crystal; method; remark; hole barrier from the first layer into the second [eV]
SrTiO3/SrHf0.25Sn0.75O3 on KTaO3(001); an ML model of a dielectric-dependent hybrid + SOC; this method failed a lab check; 0.99
BaxPb1−xZrO3 (x = 0.5)/KTaO3 heterojunction grown on KTaO3(001); an ML model of a dielectric-dependent hybrid + SOC; this method failed a lab check; 0.88
CaSnxTi1−xO3 (x = 0.5)/BaSnO3 heterojunction grown on Ba0.5Pb0.5SnO3(001); an ML model of a dielectric-dependent hybrid + SOC; this method failed a lab check; 0.24
KxNa1−xNbO3 (x = 0.5)/LaGaxIn1−xO3 (x = 0.5) heterojunction grown on CaZr0.5Ge0.5O3(001); an ML model of a dielectric-dependent hybrid + SOC; this method failed a lab check; -0.05